Surrogate-model predictions

Within ML-r2SCAN+rVV10, the NbRu (110)/ZrC (100) interface is found to have a work of separation of 3.56 J/m².
the Co₂MnSi (110)/Bi₂In₄S₉ (100) interface was studied in ML-r2SCAN+rVV10 (remark: this method failed a lab check: work of separation), where its work of separation equals 1.19 J/m².
Within ML-r2SCAN+rVV10, Pm-3m YMg(111) on Fm-3m BaS(100) (remark: this method failed a lab check: work of separation) is found to have a work of separation of 1.07 J/m².
Within ML-r2SCAN+rVV10, Fd-3m LaRu2(100) on I41md NbP(001) is found to have a work of separation of 3.99 J/m².
the PtTe₂ (0001)/PdCoO₂ (011̄5) interface was studied in ML-r2SCAN+rVV10, where its work of separation equals 1.61 J/m².
Within ML-r2SCAN+rVV10, Mg(0001) on Zr-ended ZrB2(0001) (aluminium diboride structure) (remark: this method has passed no lab check, and failed one on pairs that react) is found to have a work of separation of 2.39 J/m².
Within ML-r2SCAN+rVV10, the FeGa₃ (101)/cubic GaN (110) interface is found to have a work of separation of 2.25 J/m².
the Zn (0001)/Ta (100) interface was studied in ML-r2SCAN+rVV10, where its work of separation equals 3.26 J/m².
Within ML-r2SCAN+rVV10, the TiIr₃ (100)/HoTl (111) interface is found to have a work of separation of 3.91 J/m².
the LaPt₂ (100)/CoGe₂ (111) interface was studied in ML-r2SCAN+rVV10, where its work of separation equals 2.57 J/m².
Within ML-r2SCAN+rVV10, the NaYS₂ (0001)/GaP (111)A interface is found to have a work of separation of 0.7 J/m².
Within ML-r2SCAN+rVV10, the Sr₃SnO (100)/Ti₂AlC (0001) interface is found to have a work of separation of 2.11 J/m².
Fm-3m Cu(100) on Pm-3m MgPd(111) was studied in ML-r2SCAN+rVV10, where its work of separation equals 2.81 J/m².
Within ML-r2SCAN+rVV10, R-3m CsICl2(01-12) on R-3m B6P(01-12) is found to have a work of separation of 1.84 J/m².
Within ML-r2SCAN+rVV10, Pm-3m LaSn3(100) on I4/mcm V5Si3(100) is found to have a work of separation of 3.34 J/m².
Im-3m Ta(100) on Pm-3m ScPt3(100) was studied in ML-r2SCAN+rVV10, where its work of separation equals 5.18 J/m².
Within ML-r2SCAN+rVV10, the HfGe₂ (001)/PdGe (011) interface is found to have a work of separation of 1.82 J/m².
the TaRu (101)/TbTe (100) interface was studied in ML-r2SCAN+rVV10, where its work of separation equals 2.03 J/m².
the YGe₃ (001)/LaOCl (001) interface was studied in ML-r2SCAN+rVV10 (remark: this method failed a lab check: work of separation), where its work of separation equals 0.39 J/m².
the LaBi (100)/PdHg (101) interface was studied in ML-r2SCAN+rVV10, where its work of separation equals 1.38 J/m².
Within ML-r2SCAN+rVV10, Pm-3n V3Sn(100) on Fm-3m KCl(100) (remark: this method failed a lab check: work of separation) is found to have a work of separation of 0.44 J/m².
Within ML-r2SCAN+rVV10, the Li (110)/LaRhO₃ (100) interface (remark: this method failed a lab check: work of separation) is found to have a work of separation of 3.41 J/m².
the Ru (101̄0)/Ir₂Si (010) interface was studied in ML-r2SCAN+rVV10, where its work of separation equals 5.06 J/m².
Within ML-r2SCAN+rVV10, Pm-3n V3Sn(111) on Fm-3m ThO2(111) (remark: this method failed a lab check: work of separation) is found to have a work of separation of 2.32 J/m².